Estimated by a model fitted to DFT

the trigonal SiO2(10-10)/CdP2(010) interface was studied in surrogate r2SCAN+rVV10, where its work of separation equals 1.5 J/m².

the Ta4AlC3(0001)/Mg3Nb6O11(0001) interface was studied in surrogate r2SCAN+rVV10 (remark: this method failed a lab check: work of separation), where its work of separation equals 1.6 J/m².

the Ti(0001)/WSe2(0001) interface was studied in surrogate r2SCAN+rVV10 (remark: this method failed a lab check: work of separation), where its work of separation equals 1.5 J/m².

the Gd2BiO2(001)/Ba2PdF6(100) interface was studied in surrogate r2SCAN+rVV10 (remark: this method failed a lab check: work of separation), where its work of separation equals 3.8 J/m².